## K₂Mn₂Si₃O₉ (Pc, No. 7)
ML-r2SCAN meta-GGA results
bulk modulus B: 57 GPa